Estimates from a network trained on simulations for known or invented materials

We ran ML-HSE on amorphous Ge0.89Al0.1Ti0.01O1.492N0.306 (remark: a learned potential made the glass) and found that its predicted band gap E_g including band-tail states is 3.78 eV.

When amorphous (SiO2)0.5(La2O3)0.22(TiO2)0.28 is calculated with ML-HSE (remark: a learned potential made the glass), the predicted band gap E_g including band-tail states is 4.82 eV.

We ran ML-HSE on amorphous Ge10Si8Se82 (at.%) (remark: a learned potential made the glass) and found that its predicted E_gap (excl. tail states) is 2.40 eV.

We ran ML-HSE on amorphous (Al2O3)0.481(MgO)0.281(SiO2)0.163(TiO2)0.074 (remark: a learned potential made the glass) and found that its predicted band gap E_g including band-tail states is 4.68 eV.